# Estimates from a network trained on simulations (not simulated directly)

## α-AlAsO4(0001) deposited on cubic FeSi(100)
ML-r2SCAN+rVV10 with HSE06 band edges results
valence offset (film less substrate): -3.96 eV

## Pnma YAlO3(001) on Fd-3m Lu2Sn2O7(110), fit 2
ML-r2SCAN+rVV10 with HSE06 band edges results
valence offset (film less substrate): -0.07 eV